Machine-learning estimates, not calculations

We ran ML-estimated r²SCAN+rVV10 on the Pm-3m FeCo(110)/P42/mnm MnF2(110) interface (remark: this method failed a lab check: work of separation) and found that its work of interfacial separation is 0.87 J/m^2. We ran ML-estimated r²SCAN+rVV10 on Pnnm CrB4(101) on I-42d CaGeN2(001) (remark: this method failed a lab check: work of separation) and found that its work of interfacial separation is 3.1 J/m^2. When NiAl(110) on CaTiO3(100) (orthorhombic perovskite structure) is calculated with ML-estimated r²SCAN+rVV10 (remark: this method failed a lab check: a work of adhesion's change between two substrates), the work of separation (WoS) is 1.25 J/m^2. We ran ML-estimated r²SCAN+rVV10 on the P63/mmc V2AlC(0001)/Fm-3m Cs2PtCl6(100) interface (remark: this method failed a lab check: work of separation) and found that its work of interfacial separation is 0.66 J/m^2. When Pm-3m HfIr3(100) on I4/mmm Rb2HgO2(101) is calculated with ML-estimated r²SCAN+rVV10 (remark: this method failed a lab check: work of separation), the work of interfacial separation is 1.65 J/m^2. We ran ML-estimated r²SCAN+rVV10 on the Fd-3m YPt2(110)/Ama2 Sr2GeSe4(010) interface (remark: this method failed a lab check: work of separation) and found that its work of interfacial separation is 1.22 J/m^2. We ran ML-estimated r²SCAN+rVV10 on the Fddd TiGe2(111)/Fm-3m Pt(100) interface and found that its work of interfacial separation is 3.87 J/m^2. We ran ML-estimated r²SCAN+rVV10 on the Sr2TiO4(001)–Pt(001) interface (remark: this method failed a lab check: a work of adhesion's change between two substrates) and found that its work of separation (WoS) is 1.41 J/m^2. When the Fm-3m HoTe(100)/I4/mmm TiAl3(001) interface is calculated with ML-estimated r²SCAN+rVV10, the work of interfacial separation is 1.6 J/m^2. We ran ML-estimated r²SCAN+rVV10 on the R-3m Tl2O(0001)/P63/mmc LaSeF(10-10) interface and found that its work of interfacial separation is 0.28 J/m^2. When Pm-3m TmTl(100) on C2/m Ni3Sn4(20-1) is calculated with ML-estimated r²SCAN+rVV10, the work of interfacial separation is 2.98 J/m^2. When the I-42d CdSnAs2(101)/R3m RbIO3(11-20) interface is calculated with ML-estimated r²SCAN+rVV10, the work of interfacial separation is 0.39 J/m^2.